Learned estimates of DFT results for possibly hypothetical materials (not simulated directly):

Compound, Space group, System, Method, Remark, Result
Al2BaPd2(100) surface, P4/nmm, -, ML-DFT (r2SCAN), -, surface energy per unit area 0.88 J m-2
C5HfZr4, R-3m, -, ML-DFT (PBEsol), -, formation energy per atom -0.93 eV/atom
C8H22Al2F2N2O8B2, P-1, -, ML-r2SCAN+rVV10, -, m_h 13.8 m_0
C3F5N3Sr, P-1, "chlorine-for-fluorine substitution (Cl_F), growth conditions most conducive to defect formation", ML-r2SCAN+rVV10 with HSE06 band edges, further charges may be stable, midgap formation energy 0.92 eV
K3CrSb9P2Cl6O20, P-1, -, ML-DFT (r2SCAN), -, conduction-band effective mass 7.5 m_0
AuBaGaGe2, I4mm, -, ML-DFT (r2SCAN), -, Drude plasma energy ħΩ_p 5.26 eV
Au2CdS4Si, P-4, -, ML-r2SCANh, -, estimated energy band gap 2.86 eV
Rh5Al6, P-3m1, -, ML-DFT (r2SCAN), -, formation energy per atom -1.05 eV/atom
"InxGa1−xAs (x = 0.1875)/AlAs heterostructure, pseudomorphic on In0.0625Al0.9375As(001)", -, -, ML-HSE06 + SOC, this method failed a lab check, band offset CBM(second layer) − CBM(first layer) 0.35 eV
Si0.7Zn0.3O1.7–Si3Ge interface, -, -, ML-r2SCAN with hybrid band edges, a learned potential made the glass; this method failed a lab check, ΔE_c (insulator relative to the semiconductor) 1.99 eV
NiPtZn, P-62m, -, ML-DFT (r2SCAN), -, resistivity ρ at 300 K 12.6 μΩ-cm
F-43m BeS(100) on Pnma MoO3(100), -, -, ML-r2SCAN+rVV10 with HSE06 band edges, -, band offset VBM(film) − VBM(substrate) 2.30 eV
MnGaAl3, R-3m, "neutral Ga vacancy, Ga-rich", ML-DFT (r2SCAN), -, formation energy 1.37 eV
As4Ge5Te25, R3m, -, ML-r2SCAN+rVV10, -, bulk modulus B_0 25.0 GPa
Mn6AlGe, P4/mmm, -, ML-DFT (r2SCAN), -, shear modulus G 71 GPa
In3N3Nb2Sc4, C2/c, -, ML-DFT (r2SCAN), -, formation energy per atom -1.20 eV/atom
Mn4As4S8Br3Cl, P-1, -, ML-r2SCAN+rVV10, without LO-TO splitting, highest-frequency Γ mode without LO–TO splitting 400 cm-1
Pb(111)/Si2N2O(010) interface, -, -, ML-r2SCAN+rVV10, this method failed a lab check, interfacial cleavage energy 0.93 J m-2
CdHgSe2, Pmn21, -, ML-DFT (r2SCAN), -, electronic dielectric permittivity ε_el (r2SCAN meta-GGA) 9.5
Ga4Fe3CoIr8, P4/mmm, -, ML-DFT (r2SCAN), -, Drude plasma energy ħΩ_p 3.80 eV
AlCTa2, P4/mmm, -, ML-PBEsol + SOC, -, resistivity ρ at 300 K 18.4 μΩ-cm
BrMoO4Tb, P-1, fluorine-for-oxygen substitution (F_O), ML-r2SCAN with HSE06 band edges, further charges may be stable; 4f levels left out, donor level (1+/0) above E_v 1.91 eV
BaCoF5(011) surface, P212121, -, ML-r2SCAN+U, -, valence band maximum below the vacuum level 7.83 eV
NaPrTe2, Fd-3m, nitrogen-for-tellurium substitution (N_Te), ML-r2SCAN+rVV10 with HSE06 band edges, further charges may be stable; 4f levels left out, acceptor level (0/1−) above E_v 0.10 eV